Ru12Sr2S7 [P-6, No. 174] | ML-r2SCAN | R at λ = 450 nm: 52.3 %
CuCa5O6 [C2/m], at 300 K | ML-r2SCAN | thermal diffusivity due to phonons: 1.54 mm²/s
Sn2Fe3Sc [P6/mmm, No. 191] | ML-r2SCAN | net magnetic moment μ: 0.000 Bohr magnetons per atom
Sc2BeSi3 [P6/mmm] | ML-r2SCAN | largest principal value of ωp: 4.01 eV
Sn5MnO6 [C2/m, No. 12] | ML-r²SCAN+rVV10 | gap to the next-higher conduction band in the same spin channel: 0.54 eV
Y4Te5Ga [P4/mmm] | ML-r2SCAN | B/G: 1.94
Y4Ir7Ge6 [Im-3m, No. 229] | ML-r2SCAN | D(EF): 0.331 per eV per atom
Ga3Ni8Fe4Ge [R-3m, No. 166] | ML-r2SCAN | spin polarization P of the electric current: 75 %
amorphous Sn0.63B0.3Li0.07O1.745 | ML-r²SCAN+rVV10 (remark: a learned potential made the glass) | average coordination number of the cations: 5.09
Mg3SrBaCs2F12 [P-1, No. 2] | ML-r2SCAN | r2SCAN band gap before spin-orbit correction: 7.67 eV
Ag2Au2Sb [P4/mbm] | ML-r2SCAN | mean atomic volume: 19.4 A^3/atom
ReCs2S4 [P2_1/m, No. 11] | ML-r²SCAN+rVV10 | magnetization: 0.046 T